According to ML-DFT (r2SCAN), BaMnAuSn<sub>2</sub> (P4/nmm, #129) has a bulk resistivity times mean free path along the axis where the product is largest of 65 ×10⁻¹⁶ Ω m².
At the ML-DFT (r2SCAN) level, YMgCa (I4/mmm, #139) shows a bulk resistivity times mean free path along the axis where the product is largest of 30 ×10⁻¹⁶ Ω m².
At the ML-DFT (r2SCAN) level, Co2PdNi3 (P4/mmm) shows a bulk resistivity times mean free path along the axis where the product is largest of 11 ×10⁻¹⁶ Ω m².
At the ML-DFT (r2SCAN) level, Sc2Ti2AgGe5 (P4/mmm) shows a bulk resistivity times mean free path along the axis where the product is largest of 35 ×10⁻¹⁶ Ω m².
At the ML-DFT (r2SCAN) level, Al<sub>2</sub>Cr<sub>2</sub>Fe<sub>3</sub>Ag<sub>2</sub>Au<sub>8</sub> (P-1, #2) shows a bulk resistivity times mean free path along the axis where the product is largest of 24 ×10⁻¹⁶ Ω m².
At the ML-DFT (r2SCAN) level, Y<sub>5</sub>Ga<sub>2</sub> (C2/c, #15) shows a bulk resistivity times mean free path along the axis where the product is largest of 66 ×10⁻¹⁶ Ω m².
At the ML-DFT (r2SCAN) level, Ce2Sm8Cd6SiOs3 (Cm) shows a bulk resistivity times mean free path along the axis where the product is largest of 52 ×10⁻¹⁶ Ω m².
At the ML-DFT (r2SCAN) level, As<sub>3</sub>NiIn<sub>3</sub>Sn<sub>2</sub> (P-62m, #189) shows a bulk resistivity times mean free path along the axis where the product is largest of 27 ×10⁻¹⁶ Ω m².
According to ML-DFT (r2SCAN), Y<sub>2</sub>Li<sub>4</sub>SnGe<sub>3</sub> (P-4m2, #115) has a bulk resistivity times mean free path along the axis where the product is largest of 104 ×10⁻¹⁶ Ω m².
According to ML-DFT (r2SCAN), YAl<sub>3</sub> (P6<sub>3</sub>/mmc, #194) has a bulk resistivity times mean free path along the axis where the product is largest of 25 ×10⁻¹⁶ Ω m².
At the ML-DFT (r2SCAN) level, TaCrSb<sub>4</sub> (C2/m, #12) shows a bulk resistivity times mean free path along the axis where the product is largest of 80 ×10⁻¹⁶ Ω m².
According to ML-DFT (r2SCAN), Hf<sub>4</sub>Mg<sub>3</sub>Al (Pmmm, #47) has a bulk resistivity times mean free path along the axis where the product is largest of 25 ×10⁻¹⁶ Ω m².
At the ML-DFT (r2SCAN) level, Sr<sub>2</sub>AgAu<sub>3</sub>Ge<sub>4</sub> (P-4m2, #115) shows a bulk resistivity times mean free path along the axis where the product is largest of 21 ×10⁻¹⁶ Ω m².
According to ML-DFT (r2SCAN), InMg<sub>2</sub>Ga<sub>2</sub> (P-4m2, #115) has a bulk resistivity times mean free path along the axis where the product is largest of 13 ×10⁻¹⁶ Ω m².
According to ML-DFT (r2SCAN), Y<sub>3</sub>Zr<sub>5</sub>Ta<sub>8</sub>Pt<sub>2</sub>C<sub>4</sub> (P1, #1) has a bulk resistivity times mean free path along the axis where the product is largest of 40 ×10⁻¹⁶ Ω m².
According to ML-DFT (r2SCAN), La<sub>3</sub>FMn<sub>8</sub> (R3m, #160) has a bulk resistivity times mean free path along the axis where the product is largest of 63 ×10⁻¹⁶ Ω m².